formula	space group	method	plasma frequency [eV]
Mn2Cr3Co3Si4	#83	ML-r2SCAN	1.9
La3YbGa9Cu6Au	#11	ML-r2SCAN	3.7
Ba2Mg3InGe4	P-4m2	ML-r2SCAN	4.3
GaGe	Cmm2	ML-r2SCAN	5.1